ML estimates for real and hypothetical materials.

Task: estimate the ML-r2SCAN with HSE06's shift result for amorphous C70Si30 oxide (remark: a learned potential made the glass; this method failed a lab check).
Answer: estimated optical band gap Eg from the Tauc plot 7.04 eV

Task: estimate the ML-HSE06 result for a Sb-on-Sn substitution (Sb_Sn) in Cd2SnSiP4 (I-4, tetragonal) (remark: further charges may be stable).
Answer: (1+/0) defect level above the top of the valence band 1.51 eV

Q: What does ML-r2SCAN+U give for calcium gallium nickel oxide (CaGa3Ni4O12) (Im-3, cubic)?
A: The rigidity modulus is 101 GPa.

Task: estimate the ML-r2SCAN+rVV10 result for chromium zirconium titanium oxide (CrZrTiO6) (P4_2nm, tetragonal).
Answer: electron band mass 4.8 m0